Estimates, from a fitted model

For each compound: ML-estimated volume per atom [Å³]; ML-estimated Debye temperature Θ_D [K]; ML-estimated rigidity modulus [GPa]; ML-estimated thermal conductivity [W/(cm K)]
YbAuCo4: 14.39 280 52 0.174
Ba2VBiO6: 17.38 260 25 0.0131
Sc6SiTe5: 24.4 270 36 0.055
BaEu2S4: 24.9 240 28 0.0155
Nb3Br4B7 (Cmcm, #63): 14.65 360 48 0.212
EuHfSbBr9: 33.9 120 7.4 0.00444
Pr2.6Ga5.4O12: 12.44 480 67 0.055
C8H8ClPdHg2 (P-1, #2): 12.52 180 6.0 0.0171